Properties predicted by machine learning for real and hypothetical materials:

amorphous Te59Si19Ti19Al3 oxide by ML-r2SCAN+rVV10 (remark: a learned potential made the glass) => Young's modulus of elasticity 55 GPa
amorphous Sn53In22Hf14Cu11 oxide by ML-r2SCAN+rVV10 (remark: a learned potential made the glass) => Young's modulus of elasticity 123 GPa